# Estimates from a network trained on simulations (not calculations)

We ran ML-r2SCAN on Ba6Nb3HC2O19 (space group I-4m2) and found that its formation energy from the elements is -2.71 eV per atom.
When Ca2MgB12O21 (space group Pm) is calculated with ML-r2SCAN, the formation energy from the elements is -2.75 eV per atom.
When La6Ce3N10 (space group Cm) is calculated with ML-r2SCANh, the formation energy from the elements is -1.57 eV per atom.
When Ca2PbSe3 (space group Immm) is calculated with ML-r2SCAN+rVV10, the formation energy from the elements is -1.77 eV per atom.
When Ti2Al6PtSe15 (space group P2_13) is calculated with ML-r2SCAN, the formation energy from the elements is -0.97 eV per atom.
When Nb5P3 (space group I4/mcm) is calculated with ML-PBEsol, the formation energy from the elements is -0.94 eV per atom.
When BaAgGaPd (space group R3m) is calculated with ML-r2SCAN, the formation energy from the elements is -0.49 eV per atom.
When Mg8Rh2Pt (space group Immm) is calculated with ML-r2SCAN, the formation energy from the elements is -0.43 eV per atom.